Crystal  Symmetry  Method  Light transmittance τv of a 10 nm layer [%]
Sr2Pd15Al2  R-3m  ML-r²SCAN  25.5
CoPd6Pt  Fm-3m  ML-r²SCAN  21.7
Ho10Ga3Rh9  Pmmm  ML-r²SCAN  34.5
Zr4TiNi5  P4/mmm  ML-r²SCAN  32.6